Machine-learning estimates, not calculations

crystal & theory & remark & work of separation [J/m2] \\
\hline
P63/mmc LiO(11-20) on Fd-3m MgSc2S4(110) & ML-estimated r²SCAN+rVV10 & - & 1.17 \\
P-31c Ti3O(0001) on P63/mmc MoSe2(0001) & ML-estimated r²SCAN+rVV10 & this method failed a lab check: work of separation & 1.76 \\
P21/m ZrTe3(10-1) on P6/mmm YbSi2(10-11) & ML-estimated r²SCAN+rVV10 & - & 1.09 \\
trigonal Ag2F(01-11) deposited on tetragonal HfH2(112) & ML-estimated r²SCAN+rVV10 & - & 2.51 \\
fcc Pd(110) deposited on tetragonal Sn(101) & ML-estimated r²SCAN+rVV10 & - & 3.72 \\
Pd(111)/TiSi2(111) (C54 type) stack & ML-estimated r²SCAN+rVV10 & this method has passed no lab check, and failed one on pairs that react & 3.97 \\
orthorhombic Cu3Sn(001) deposited on trigonal Sm2O2S(0001) & ML-estimated r²SCAN+rVV10 & this method failed a lab check: work of separation & 0.6 \\
L12 Ni3Si(100) deposited on α-MoGe2(100) & ML-estimated r²SCAN+rVV10 & - & 4.08 \\